Note: every value here is a machine-learned estimate of the named method's result; none was calculated or measured. Some random noise has been added.

For the pair binding strength (energy by which the neutral pair lies below its separate neutral constituents) for Mg substituting for Si next to S substituting for Ge in SiGe (F-43m), the surrogate HSE06 value is about 2.9 eV.
Estimated binding energy (cost of moving the two defects far apart, all species neutral) for Y on the Si sublattice and substitutional Ba on the Si site in adjacent positions in the SiGe (F-43m) lattice (surrogate HSE06): 1.37 eV.
In the surrogate HSE06 description of the complex formed when Li at an interstitial site joins a cluster of two S substituted next to a vacancy in germanium, the attachment energy (one extra neutral interstitial joining a neutral cluster, positive if bound) is 1.88 eV.
At the surrogate HSE06 level, the pair binding energy for a single Ag atom replacing Si with the H interstitial as its nearest neighbour in SiGe (remark: all defects neutral) is about 1.5 eV.
Note on interstitial S trapped by a vacant site bordered by three P in substitutional positions in silicon: incremental binding energy (separate cluster and interstitial minus the combined complex, all neutral) with surrogate HSE06 is 2.7 eV.
Modelling the first-neighbour pair formed by the Cr-on-Si substitution and the O_i defect in silicon with surrogate HSE06, one finds that the neutral-state binding energy is 1.11 eV.
As for a vacant site bordered by two Ga in substitutional positions in silicon after capturing the B_i defect, the interstitial binding energy (relative to the existing neutral cluster and a distant neutral interstitial, positive if bound) with surrogate HSE06 comes out at 6.0 eV.
As for Be on the Ge sublattice immediately neighbouring Al at an interstitial site in SiGe, the pair binding energy (energy of the isolated neutral defects minus that of the neutral pair) with surrogate HSE06 comes out at 2.5 eV.
For reference, the surrogate HSE06 incremental interstitial binding energy for Si containing interstitial Pt attached to the vacancy-centred Ga4V cluster (remark: all defects neutral) is 2.8 eV.
Result for a single Pt interstitial immediately neighbouring one Mo atom in place of a host Si atom in silicon, surrogate HSE06 level, pair binding strength (energy by which the neutral pair lies below its separate neutral constituents): about 1.69 eV.
With exchange and correlation described by surrogate HSE06, the binding energy (neutral pair relative to its separate neutral parts, positive if bound) for Zn occupying one Si site next to one As atom in place of a host Si atom in Si is 2.0 eV.
According to surrogate HSE06, the interstitial-to-cluster binding energy for the defect in Si (Fd-3m) made by adding an extra Cl atom between lattice sites to a vacancy with two As on neighbouring lattice sites (remark: all defects neutral) equals 3.6 eV.
